Every entry in this file is a machine-learned estimate of what the listed functional would return, not a calculated or measured result. Some random noise has been added.

Based on estimated r2SCAN meta-GGA, the relaxed work of separation (impurity left on the energetically preferred surface) for Co (0001) deposited over F impurities at 4.9e14 cm⁻² on quartz-structured SiO2 (0001) (remark: not checked against measurements) is estimated at about 0.02 J m⁻².
The estimated r2SCAN meta-GGA number for the relaxed work of separation (impurity left on the energetically preferred surface) of an overlayer of V (110) on K-terminated KMgF3 (001) with 8.5e14 C atoms per square centimetre at the buried interface (remark: not checked against measurements) is 0.55 J m⁻².
We report the estimated r2SCAN meta-GGA separation energy per unit area (after relaxation, impurity kept on the side that minimizes the energy) for bixbyite-structured In2O3 (110) coated with Ta (110), with 2.8 atoms/nm² of F at the boundary (remark: not checked against measurements) as about 2.61 J m⁻².
With the estimated r2SCAN+rVV10 functional, the separation energy per unit area (after relaxation, impurity kept on the side that minimizes the energy) for Ba (110) on B-terminated VB2 (0001) with 9.0e14 C atoms per square centimetre where the two meet (remark: this method has passed no lab check, and failed one on pairs that react) works out to 1.94 J m⁻².
The value we adopt for the estimated r2SCAN+rVV10 separation energy per unit area (after relaxation, impurity kept on the side that minimizes the energy) of the W (110)/ThO2 (111) interface with 2.8 H atoms per square nanometre (remark: this method failed a lab check: a work of adhesion's change between two substrates) is 1.4 J m⁻².
With the estimated r2SCAN+rVV10 functional, the interfacial work of separation for the AgMg (110)/W2B (101) junction incorporating Cl at a dose of 8.2e14 cm^-2 (remark: this method has passed no lab check, and failed one on pairs that react) works out to about 0.8 J m⁻².
Note on an interface holding 4.6e14 atoms/cm² of F between Ir (001) and β-gallia-structured Al2O3 (100) (remark: not checked against measurements): film-substrate work of separation (including relaxation, with the impurity remaining on the surface where it is more stable) with estimated r2SCAN meta-GGA is 0.13 J m⁻².
Result for Pb (001)/Mo2C (101) with 1.0e15 atoms/cm² of N between film and substrate (remark: this method has passed no lab check, and failed one on pairs that react), estimated r2SCAN+rVV10 level, relaxed adhesion energy (work per area to split the interface, minimized over which surface keeps the impurity): 0.8 J m⁻².
For the work of separation after relaxation of the Ta (110)/baddeleyite-structured HfO2 (-111) interface after the addition of 1.3e15 atoms/cm² of N (remark: this method failed a lab check: a work of adhesion's change between two substrates), estimated r2SCAN+rVV10 yields 1.31 J m⁻².
In the estimated r2SCAN+rVV10 description of B-terminated HfB2 (0001) covered first with a sheet density of 3.6e14 N atoms per cm² and then with Al3Sc (111) (remark: this method has passed no lab check, and failed one on pairs that react), the work of separation after relaxation is 3.36 J m⁻².
Modelling the Sn (100)/ZnWO4 (010) boundary decorated with 6.6 atoms of P per square nanometre (remark: not checked against measurements) with estimated r2SCAN meta-GGA, one finds that the relaxed separation energy per unit area is 0.0 J m⁻².
The predicted relaxed film-substrate work of separation for Pt (111) in contact with PtCoO2 (01-12) across an interface containing 2.9e14 atoms/cm² of Ti (remark: not checked against measurements), using estimated r2SCAN meta-GGA, is 2.27 J m⁻².
System: Ni (001) bonded to MgO (001) with a sheet density of 1.1e15 Cr atoms per cm² in between (remark: not checked against measurements); functional: estimated r2SCAN meta-GGA; relaxed interfacial work of separation: about 1.0 J m⁻².
At the estimated r2SCAN meta-GGA level, the work of separation (relaxed separated slabs minus the joined interface, per unit area, with the impurity on its preferred side) for Mo (110) deposited over 1.3e15 Cl atoms per square centimetre on AlPO4 (10-12) (remark: not checked against measurements) is 0.5 J m⁻².
